Neural-network predictions for materials that may not exist (not first-principles results).

Crystal & Symmetry & Method & Estimated band gap [eV] \\
\hline
Al3I9Na2Se & P1 & ML-r²SCAN & 3.81 \\
H2LaSe2Y & P-6m2 & ML-r²SCAN & 2.32 \\
Cu7K2Nb3Se12 & Imm2 & ML-r²SCAN & 1.51 \\
As8Ba3BeCe4 & R-3m & ML-r2SCAN+rVV10 & 0.53 \\
Cs4GeP4S12 & C2/c & ML-r2SCAN+rVV10 & 2.53 \\
Ca3O4Pb & Pmmm & ML-r2SCAN+U & 1.86 \\
SrAu4 & I4/mmm & ML-r²SCAN & 0.00 \\
F5Li2PbRb & P4/mmm & ML-r²SCAN & 5.08 \\